Nb$_{3}$AsN in Cmcm, neutral Nb vacancy defect, at the Nb-rich extreme; ML-r²SCAN; energy of formation 1.17 eV
calcium zinc cadmium oxide Ca$_{15}$Zn$_{15}$Cd$_{2}$O$_{32}$ in C2, (1 2 $\bar{1}$) face; ML-r²SCAN; ionization energy 4.57 eV
Sc$_{2}$AlZnSb$_{3}$O$_{10}$ in C2/m; ML-r2SCANh; electronic dielectric constant 4.20
melt-quenched amorphous Te$_{0.37}$Zn$_{0.28}$Sb$_{0.19}$Se$_{0.16}$; ML-r2SCAN with HSE06's shift (remark: a learned potential made the glass; this method failed a lab check); estimated optical band gap (Tauc) 1.04 eV
Ta-Ru-Pt-Sn compound Ta$_{2}$RuPtSn$_{2}$ in I$\bar{4}$2d, Sb on the Sn site; ML-r2SCAN with HSE06 band edges (remark: further charges may be stable); charge-state transition level (+/0) referenced to the VBM 1.38 eV
SrBi2HfO6 in R3; ML-r²SCAN; static dielectric constant κ 31.8
a-SiO$_{2}$/(Bi,Nb)O$_{x}$/a-HfO$_{2}$ (interlayer with Bi:Nb = 50:50 and 10.9×10¹⁴ cations cm⁻²); ML-r²SCAN (remark: a learned potential made the glass; this method failed a lab check; the HfO2 is largely crystalline); V$_{th}$ shift -0.432 V
RhSn$_{2}$ contact to GaN (000$\bar{1}$); ML-r²SCAN; specific interface energy γ$_{i}$ 1.60 J/m²
amorphous Ge44Sb7Te27Se22; an ML model of a learned potential; density 5.16 g/cc
Zn0.25Mg0.75S0.4375Te0.5625/GaAs0.1875Sb0.8125 on AlP0.125Sb0.875(001); ML-HSE06 + SOC (remark: this method failed a lab check); valence band offset (Zn$_{0.25}$Mg$_{0.75}$S$_{0.4375}$Te$_{0.5625}$ relative to GaAs$_{0.1875}$Sb$_{0.8125}$) -1.46 eV
amorphous Ta88Al7Y5 oxynitride with 31% N; ML-r²SCAN (remark: a learned potential made the glass); estimated gap with tail states 2.58 eV
ScPt contact to GaAs (110); ML-r2SCAN with HSE06 band edges (remark: this method failed a lab check); Schottky barrier to the conduction band 0.49 eV
RuAl (110)/Bi$_{2}$Se$_{3}$ monolayer contact; ML-r2SCAN+rVV10; unrelaxed work of adhesion 3.25 J/m²
BaB2Te4 in Cccm, B vacancy; ML-r2SCAN+rVV10 with HSE06 band edges (remark: further charges may be stable); charge-state transition level (0/-) referenced to the VBM 0.68 eV
hafnium cobalt silicide Hf$_{2}$Co$_{3}$Si$_{5}$ in Cmc2$_{1}$, neutral Si vacancy defect, at the Si-rich extreme; ML-r²SCAN; energy of formation 1.54 eV
Sc4Mg5Ni2 in P2/m; ML-r²SCAN; modulus of rigidity (G) 22.2 GPa